Estimates, from a fitted model

# ML-estimated highest zone-centre phonon frequency [cm^-1]; ML-estimated Debye temperature [kelvin]; ML-estimated shear modulus μ [gigapascals]
K2MoF6: 615 279 14.6
Rb2NaYCl6: 287 208 10.6
NaC3: 2337 412 20.9
CoNiPb2O6: 603 323 53
CrGe0.75Sn0.25Te3: 281 196 18.2
Rb4MnF6: 353 258 16.5
P2Pd3O8: 1118 295 22.7
HgFI: 328 118 9.5
Cs4H2Te2MoO9: 1611 173 10.5
CuSe2Cl0.97Br0.03: 254 191 12.1
GeV: 337 480 93
Na2MgS2O8: 1236 480 29.7
KLi2P: 435 392 17.4
CaBr2O6: 842 280 17.4
SrY2Ga2O7: 743 497 68
LiHgCl3: 348 162 9.0